Machine-learning estimates, not calculations

crystal	theory	remark	work of separation [J/m2]
MoB(001) [I4₁/amd] on SiO₂(001) [P4₁2₁2]	estimated r2SCAN+rVV10	this method failed a lab check: work of separation	1.9
CoGa(110) [Pm3̄m] on GeO₂(101) [P4₂/mnm]	estimated r2SCAN+rVV10	this method failed a lab check: work of separation	1.3
YPt₃(100) [Pm3̄m] on MoP(0001) [P6̄m2]	estimated r2SCAN+rVV10	-	5.2
Ru(0001) [P6₃/mmc] on KZnF₃(110) [Pm3̄m]	estimated r2SCAN+rVV10	this method failed a lab check: work of separation	0.8
Pm-3m ZrRu(110) on P4/nmm ThOTe(001)	estimated r2SCAN+rVV10	this method failed a lab check: work of separation	1.4
Fd-3m ZrW2(100) on Fm-3m Pd(111)	estimated r2SCAN+rVV10	-	5.6
CuAu(110) [P4/mmm] on Sm₂O₂Te(103) [I4/mmm]	estimated r2SCAN+rVV10	this method failed a lab check: work of separation	1.2
NiMnSb(110) [F4̄3m] on Cu(100) [Fm3̄m]	estimated r2SCAN+rVV10	-	2.5
ZrW₂(110) [Fd3̄m] on RbSmO₂(101̄4) [R3̄m]	estimated r2SCAN+rVV10	this method failed a lab check: work of separation	1.7
C2/m HgCdO2(11-1) on Pnnm CaBr2(100)	estimated r2SCAN+rVV10	-	0.5
P4/nmm Ta2Se(001) on Pm-3m LaPb3(100)	estimated r2SCAN+rVV10	-	0.9
NbGa₃(112) [I4/mmm] on Cd(101̄1) [P6₃/mmc]	estimated r2SCAN+rVV10	-	1.8